Output of a DFT surrogate for materials that may not exist (not calculations).

Compound & Symmetry & System & Functional & Remark & Result \\
\hline
Hf6PdZr2 & P-3m1 & - & ML-r2SCAN & - & average elastic wave velocity v_m 2.31 km s⁻¹ \\
Ta2Sc2SrBa3O12 & Pn-3m & - & ML-r2SCAN & - & D_calc 6.79 g/cc \\
CuNi(CN)4 (copper tetracyanonickelate) & Cmcm & - & ML-r²SCAN+rVV10 & - & first-moment Debye temperature 1065 K \\
Ga2NaKAs2O7 & Imm2 & - & ML-r²SCAN + spin-orbit coupling & - & spin splitting of the valence band 0.00 meV \\
A-type neodymium oxide (01-11)/cubic lead sulfide (100) interface, lattice match 2 & - & - & ML-r²SCAN+rVV10 with HSE06 band edges & 4f levels left out & CBO (film relative to the substrate) 2.48 eV \\
Zn2Y5P & Pbam & - & ML-r2SCAN & - & R(450 nm) 42.2 % \\
BeMgS2 & Pna21 & 300 K & ML-r2SCAN & - & lattice thermal conductivity κ_L for 100 nm grains 8.7 W/m·K \\
IrSnY7O8 & Pmc21 & - & ML-HSE06 & - & estimated band-gap energy (incl. SOC) 1.41 eV \\
Ru8Cu3FeLa11 & Pnma & - & ML-r2SCAN & - & visible light transmittance of a 10 nm film 19.6 % \\
MAX-phase Ti2GaN(0001) with a tetragonal NiSi3P4(102) overlayer & - & - & ML-r²SCAN+rVV10 & - & shortest interatomic distance across the interface 2.35 Å \\
VCoCaAl & F-43m & - & ML-r2SCAN & - & degree of transport spin polarisation 41 % \\
UYO5 & C2/c & - & ML-r2SCAN & - & estimated band-gap energy (incl. SOC) 1.29 eV \\
ScLiCaCl6 & P-31c & - & ML-r²SCAN+rVV10 & - & electron eff. mass (ab plane) 8.9 m_0 \\
Li2SiSe3 & Cmc21 & - & ML-r2SCAN & - & frequency of the strongest IR mode 404 1/cm \\
Mo7HfN12 & Cm & - & ML-r2SCAN & - & ratio of absorption cross-section to particle volume for a small sphere suspended in water at wavelengths of 400 to 700 nm 9.2 μm²/μm³ \\
EuNaO2 & P63/mmc & - & ML-r2SCAN & - & net magnetic moment μ 1.520 μ_B/atom \\
Mg2Ni4Zr3 & C2/m & - & ML-r2SCAN & - & average volume per atom 16.5 A^3/atom \\
Sr5Mg24In10Ga15 & I-4 & - & ML-r2SCAN & - & bare Drude plasma energy 2.69 eV \\
Ca15PoS14 & P63/mmc & - & ML-r2SCAN & - & average volume per atom 23.9 A^3/atom \\
PdGeAs & P21/c & - & ML-r2SCAN & - & bandwidth of hyperbolic dispersion 0.000 eV \\
hexagonal perovskite cesium copper trichloride & P6122 & - & ML-r²SCAN+rVV10 and HSE06 & - & highest infrared-active longitudinal optical mode frequency 302 1/cm \\
MoScO4Cl & C2/m & - & ML-r2SCAN & - & zone-center wavenumber ν_LO of the highest longitudinal mode 1000 1/cm \\
V2S3 (vanadium(III) sulfide) & P-1 & - & ML-r²SCAN+U & - & spin-wave bandwidth 214 meV \\
Ba3K2Te4 & Pnma & - & ML-r²SCAN+rVV10 shifted to the HSE06 gap & - & direct absorption onset at α = 1 μm⁻¹ 2.87 eV \\